ML-r²SCAN+U gives Be5Cu4GeO14Ti2 (space group P1) an E_form of -2.28 eV atom⁻¹.
ML-r2SCAN meta-GGA gives LiO6SbSr3 (space group P212121) a shear modulus of 51 GPa.
ML-r2SCAN meta-GGA gives InMnNbRu (space group R-3m) a predicted bandgap energy of 0.00 eV.
ML-r2SCAN meta-GGA predicts that Au8GeIn2 (space group Immm) has a resistivity ρ at 300 K of 17.6 uOhm cm.